ZrSiS/single-layer GaTe junction
functional: ML-r2SCAN+rVV10
unrelaxed work of separation W_sep: 0.29 J m⁻²

monolayer BiOBr on Pd(100)
functional: ML-r2SCAN+rVV10
unrelaxed work of separation W_sep: 0.80 J m⁻²

monolayer ZrNCl on Os(10-10)
functional: ML-r2SCAN+rVV10
unrelaxed work of separation W_sep: 0.46 J m⁻²

Ir(110)/single-layer PbI2 junction
functional: ML-r2SCAN+rVV10
unrelaxed work of separation W_sep: 1.34 J m⁻²